Estimated by a model fitted to DFT

Crystal; Functional; Remark; Ideal work of separation [J m⁻²]
film of cubic YH2(110) on rhombohedral MnTiO3(01-12); estimated r²SCAN+rVV10; this method failed a lab check: work of separation; 1.9
film of fcc Pt(110) on hexagonal WN(10-12); estimated r²SCAN+rVV10; -; 5.83
film of rhombohedral SnSb2Te4(0001) on rhombohedral LaCuO2(11-20); estimated r²SCAN+rVV10; -; 0.43
Pm-3m Ba3SnO(100) on Fd-3m Ca2Ta2O7(100); estimated r²SCAN+rVV10; this method failed a lab check: work of separation; 1.38